Properties predicted by machine learning for known or invented materials:

| Compound | Symmetry | System | Theory | Formation energy of a close antisite pair [eV] |
|---|---|---|---|---|
| tetragonal ZnGaIO₆ | #102 | Ga and I on each other's sites, charge: 0 | ML-DFT (r2SCAN) | 2.1 |